Neural-network predictions for materials that may not exist (not calculations)

Q: What does ML-DFT-r2SCAN give for MgNbSnC (P6₃mc, #186)?
A: The lowest plasmon is 16.8 eV.

Task: estimate the ML-DFT-r2SCAN result for SrIrSn₃ (Cmcm, #63).
Answer: lowest plasmon 13.2 eV

Q: What does ML-DFT-r2SCAN give for WFeNiTe (I-4m2)?
A: The lowest plasmon is 19.0 eV.

Q: What does ML-DFT-r2SCAN give for La₂Sn₇Hf (P-4m2, #115)?
A: The lowest plasmon is 13.3 eV.

Task: estimate the ML-DFT-r2SCAN result for Ca₃GaCr (Pmmn, #59).
Answer: lowest plasmon 11.0 eV

Task: estimate the ML-DFT-r2SCAN result for Sc₆Cu₅Zn (Cmmm, #65).
Answer: lowest plasmon 12.9 eV

Q: What does ML-DFT-r2SCAN give for AsPdGe (P-62m)?
A: The lowest plasmon is 17.6 eV.

Q: What does ML-r2SCAN+rVV10 give for BaScNiAg3Au3Se6 (R3m)?
A: The lowest plasmon is 13.7 eV.